Values estimated by a neural network for possibly hypothetical materials:

Formula  Space group  Functional  E [GPa]
(CO2)2(SO3)  C2  ML-r2SCAN+rVV10  21.3
Sn3W(AsS4)6  R3  ML-r2SCAN meta-GGA  25.4
ScLa2Co  R3m  ML-r2SCAN meta-GGA  28.5
ErMgIn  I4/mmm  ML-r2SCAN meta-GGA  94
Cd2ZnSe2S  Cm  ML-r2SCAN meta-GGA  53
LiFeS2  Cmc21  ML-r2SCAN+rVV10  38.7
ScZrCo2  P21/m  ML-r2SCAN meta-GGA  111
RbSbF5  P-1  ML-r2SCAN meta-GGA  21.7
YRhO3  Pnma  ML-r2SCAN meta-GGA  200
potassium fluoride (KF)  Pm-3m  ML-r2SCAN meta-GGA  52
Sc4AsS3  R-3m  ML-r2SCAN meta-GGA  154
ordered Zr0.375Hf0.625Ge  P-3m1  ML-r2SCAN meta-GGA  173